Estimates, from a fitted model

For each compound: ML-estimated enthalpy of formation from the elements [eV atom⁻¹]; ML-estimated linear thermal expansion coefficient [10⁻⁶/K]; ML-estimated Debye temperature [kelvins]
Nb₆.₄₈Cu₆.₅₂ 0.01, 10, 330
BeSeO₄ -1.54, 17, 400
PdNa₂F₆ -2.23, 29, 300
GdIO (R3̄m, no. 166) -2.96, 16, 200
EuH₄Eu₃ -0.53, 24, 230
FeSmSe₃ -1.27, 14, 230
Cr₃Ti₄ -0.04, 10, 440
Sm₁.₅ReBi₈.₈₈O₂₈.₁₂ -1.26, 9, 280